Neural-network predictions for materials that may not exist:

ML-r2SCAN+rVV10 run on orthorhombic Sr-Ni-Bi compound Sr₃Ni₂Bi₃ (space group Cmcm, orthorhombic) finished: plasma frequency = 2.2 eV
ML-r2SCAN+U run on rhombohedral MnCuB₂O₆ (space group R3̄, rhombohedral) finished: hole mass = 2.2 m_e
ML-r2SCAN with HSE06's shift run on glassy B₂O₃–Al₂O₃ (77 mol% B₂O₃, 23 mol% Al₂O₃) (remark: a learned potential made the glass; this method failed a lab check) finished: estimated Tauc gap = 7.4 eV
ML-HSE06 + spin-orbit coupling run on CdS₀.₃₇₅Te₀.₆₂₅/CdTe heterostructure, pseudomorphic on CdSe₀.₆₂₅Te₀.₃₇₅(001) (remark: this method failed a lab check) finished: hole barrier from the first layer into the second = -0.4 eV
ML-r2SCAN+U+rVV10 run on tetragonal WRb₂Br₂F₄ (space group I4/mmm, tetragonal) finished: energy of formation = -2.4 eV per atom
ML-r2SCAN run on hexagonal Sr-Cd-Ag compound Sr₂CdAg₃ (space group P6₃/mmc, hexagonal) finished: estimated band gap = 0.0 eV
ML-r2SCAN+rVV10 run on NbO(110) (niobium monoxide type)/Ca(111) interface (remark: this method failed a lab check) finished: work of separation = 2.3 J/m²
ML-r2SCAN with HSE06 band edges run on AgCuHgSiTe4 (space group I-4), Cu vacancy, in the growth that favours it most (remark: further charges may be stable) finished: formation energy with Fermi level in mid gap = 0.0 eV